Estimates, from a fitted model

For each compound: ML-estimated Debye temperature [K]; ML-estimated volume per atom [Å³]; ML-estimated formation enthalpy per atom [eV atom⁻¹]
Ca13In5TmY3 is 226, 34.5, -0.36
intermetallic NdHoAl is 215, 26.8, -0.36
cadmium silver chloride CdAg2Cl4 is 143, 23.5, -0.95
TaS2.85O0.15 is 229, 20.9, -0.98
Cr2O is 537, 10.61, -1.09
lanthanum aluminum boride LaAl2B2 is 543, 15.55, -0.47
Cu0.97LaP0.75Sb1.25 is 263, 22.7, -0.89
Pd3Zn2In is 274, 15.25, -0.62